## ZrInVF6 (space group C2)
ML-r2SCAN+U and HSE06 results
ΣI_IR: 3055 km/mol

## monoclinic Li(TeO3)F (space group P2_1/c)
ML-r2SCAN+U and HSE06 results
ΣI_IR: 2960 km/mol

## CaMgMo2O8 (space group P-3m1)
ML-DFT (r2SCAN) results
ΣI_IR: 8341 km/mol

## triclinic Sr3CaP4H4O16 (space group P1)
ML-DFT (r2SCAN) results
ΣI_IR: 25497 km/mol

## tetragonal EuHI (space group P4/nmm)
ML-r2SCAN and HSE06 results
ΣI_IR: 2206 km/mol

## rhombohedral MgMnF6 (space group R3c)
ML-PBEsol+U results
ΣI_IR: 2812 km/mol

## KGd(CO3)2 (space group P-1)
ML-r2SCAN and HSE06 results
ΣI_IR: 7621 km/mol

## triclinic Ce(NO4)F (space group P-1)
ML-DFT (r2SCAN) results
ΣI_IR: 6675 km/mol

## CdSe (space group P42/mnm)
ML-r2SCAN+rVV10 and r2SCAN results
ΣI_IR: 314 km/mol

## orthorhombic Cs2TlF3 (space group Cmc2_1)
ML-r2SCAN+rVV10 and r2SCAN results
ΣI_IR: 1167 km/mol

## orthorhombic Zn2AlO2(BO3) (space group Pbam)
ML-DFT (r2SCAN) results
ΣI_IR: 6865 km/mol

## monoclinic potassium tetraiodozincate (K2ZnI4) (space group P2_1/m)
ML-r2SCAN+rVV10 and r2SCAN results
ΣI_IR: 439 km/mol

## orthorhombic MgPdPt2O6 (space group Cmmm)
ML-r2SCAN+U and HSE06 results
ΣI_IR: 4288 km/mol

## rhombohedral CoCr2TiO6 (space group R3)
ML-r2SCAN+U and HSE06 results
ΣI_IR: 10310 km/mol

## HgZnF4 (space group P2/c)
ML-DFT (r2SCAN) results
ΣI_IR: 1304 km/mol

## triclinic SrY2PdO6 (space group P1)
ML-DFT (r2SCAN) results
ΣI_IR: 7837 km/mol

## monoclinic Rb8Li4Bi4I3Br21 (space group C2)
ML-r2SCAN+rVV10 and r2SCAN results
ΣI_IR: 4313 km/mol

## tetragonal RbLuF4 (space group I4_1/a)
ML-DFT (r2SCAN) results
ΣI_IR: 1212 km/mol

## sillimanite-type lithium zinc fluorosulfate
ML-DFT (r2SCAN) results
ΣI_IR: 4230 km/mol

## monoclinic SrLa2CoO6 (space group P2_1/c)
ML-r2SCAN+U results
ΣI_IR: 8635 km/mol

## orthorhombic Cs2ReOF5 (space group Cmcm)
ML-r2SCAN+rVV10 and HSE06 results
ΣI_IR: 1805 km/mol

## triclinic Sr3Fe2Te3O12 (space group P-1)
ML-DFT (r2SCAN) results
ΣI_IR: 13473 km/mol

## LiEu2(CN2)Br3 (space group Fd-3m)
ML-r2SCAN and HSE06 results
ΣI_IR: 5311 km/mol

## monoclinic Ag2Ni3F8 (space group C2/m)
ML-r2SCAN+U and HSE06 results
ΣI_IR: 2332 km/mol